Surrogate-model predictions

Formula  Functional  Ideal work of separation [J/m^2]
Pm-3m TmAu(110) on I4/mmm Y2BiO2(101)  estimated r2SCAN+rVV10  1.65
Mo₃B₂(110) (P4/mbm) on an IrSi(010) (Pnma) substrate  estimated r2SCAN+rVV10  4.38